NaSrYBr6 in P-31c was studied in ML-r2SCAN+rVV10, where its hole effective mass along [001] equals 0.85 mₑ.

Within ML-r²SCAN, ScMg8 in Cmcm is found to have an average interband ε₂ between 800 and 2500 nm of 67.6.

Within ML-r²SCAN, V2CrPd6 in Fmmm is found to have a bandwidth of hyperbolic dispersion of 0.000 eV.

ordered Ba0.4Ca0.6GeIrAu2 in P4mm was studied in ML-r²SCAN, where its absorptive part of the interband relative permittivity at 0.75 eV equals 31.5.